Surrogate-model predictions for possibly hypothetical materials:

ML-r2SCAN+rVV10 predicts that OsTeSe (P3m1, No. 156) has a CIE L* of 72.5.
ML-DFT-r2SCAN predicts that Sn2Ag3In2Zn (R-3m, No. 166) has a CIE L* of 91.0.
ML-DFT-r2SCAN gives WMnCoS4 (Imma, No. 74) a CIE L* of 64.4.
ML-DFT-r2SCAN gives Zn4Pt5Cr (Pc, No. 7) a CIE L* of 81.4.
ML-DFT-r2SCAN gives Ta10ZnIn4Ir5Au (P4/mmm) a CIE L* of 78.1.
ML-DFT-r2SCAN gives Zn3Ti2Zr3 (C2, No. 5) a CIE L* of 79.4.
ML-DFT-r2SCAN predicts that Y6GeAg5 (Cmmm, No. 65) has a CIE L* of 71.2.
ML-DFT-r2SCAN predicts that CuPd3Ca2Si4 (P-4m2, No. 115) has a CIE L* of 84.9.
ML-DFT-r2SCAN predicts that RuTiZr2 (Fm-3m, No. 225) has a CIE L* of 76.7.
ML-DFT-r2SCAN gives Au4Pt3Rh (R-3m, No. 166) a CIE L* of 85.4.
ML-r2SCAN+rVV10 gives Pt3GaO8 (R-3m, No. 166) a CIE L* of 50.4.
ML-DFT-r2SCAN predicts that Sm2Sr3Ge2 (C2/m, No. 12) has a CIE L* of 72.6.
ML-DFT-r2SCAN gives Ag4La2Ca3 (Ima2, No. 46) a CIE L* of 82.7.
ML-DFT-r2SCAN predicts that Fe3Ti2Si2 (R3m, No. 160) has a CIE L* of 78.2.
ML-DFT-r2SCAN gives Co2ErSi2 (P-3, No. 147) a CIE L* of 73.2.
ML-DFT-r2SCAN gives Ti2TaC (R-3m, No. 166) a CIE L* of 74.7.
ML-DFT-r2SCAN gives HoBi4 (I4/m) a CIE L* of 85.1.
ML-DFT-r2SCAN gives ZnTl3Mg2 (Cmmm, No. 65) a CIE L* of 92.9.
ML-r2SCAN+rVV10 predicts that Sc4Sb2AsTe (P2/m, No. 10) has a CIE L* of 69.0.
ML-r2SCAN+rVV10 predicts that Sn4AsTeSe2 (P2/m, No. 10) has a CIE L* of 87.1.
ML-DFT-r2SCAN gives Pt7MgCa2P3 (I-4m2, No. 119) a CIE L* of 79.3.
ML-DFT-r2SCAN gives GaBaSi (P6_3/mmc, No. 194) a CIE L* of 68.6.
ML-DFT-r2SCAN gives Au2Pt7Ca3 (R-3m, No. 166) a CIE L* of 82.4.
ML-DFT-r2SCAN gives Sc3TiSiSn2Rh2 (P4mm, No. 99) a CIE L* of 75.8.